Surrogate-model predictions

At the ML-r²SCAN+rVV10 level, the cubic Fe<sub>4</sub>N (110)/orthorhombic Pd<sub>3</sub>Te<sub>2</sub> (010) interface shows a work of separation of 3.25 J/m².
According to ML-r²SCAN+rVV10, Fm-3m YH2(110) on I-42m Cu2ZnGeS4(110) (remark: this method failed a lab check: work of separation) has a work of separation of 2.52 J/m².
At the ML-r²SCAN+rVV10 level, the marcasite-type CuSe<sub>2</sub> (010)/tetragonal CuAl<sub>2</sub> (101) interface shows a work of separation of 1.56 J/m².
According to ML-r²SCAN+rVV10, P63/mmc Ru(0001) on R-3m NiBr2(0001) (remark: this method failed a lab check: work of separation) has a work of separation of 0.47 J/m².
According to ML-r²SCAN+rVV10, the cubic Hg<sub>3</sub>S<sub>2</sub>Cl<sub>2</sub> (100)/rhombohedral RbPrSe<sub>2</sub> (10-14) interface has a work of separation of 0.77 J/m².
At the ML-r²SCAN+rVV10 level, the tetragonal Sr<sub>2</sub>TiO<sub>4</sub> (001)/orthorhombic La<sub>3</sub>TaO<sub>7</sub> (100) interface shows a work of separation of 0.91 J/m².
At the ML-r²SCAN+rVV10 level, P-3m1 Sb2Te(0001) on P63/mmc Hf2S(0001) shows a work of separation of 2.05 J/m².
At the ML-r²SCAN+rVV10 level, the tetragonal YSi<sub>2</sub> (001)/WC-type MoP (10-11) interface shows a work of separation of 2.86 J/m².